# Values estimated by a neural network for known or invented materials (not calculations)

Formula & Theory & Remark & CBO (second layer − the first layer) [eV] \\
\hline
In$_{0.25}$Ga$_{0.75}$As$_{0.75}$Sb$_{0.25}$–InGaAs (6.25% In) heterointerface on a (001) InP substrate & ML-HSE06 + SOC & this method failed a lab check & 0.00 \\
InGaAs (31.25% In)–AlP heterointerface on a (110) GaAs substrate & ML-HSE06 + SOC & this method failed a lab check & 0.05 \\